Surrogate-model predictions

ML-predicted HSE06 hybrid DFT run on orthorhombic HfO2 (Pca21), W_Hf–Ta_Hf (remark: shallow levels aren't counted) finished: acceptor level (−/0) below Ec = 1.35 eV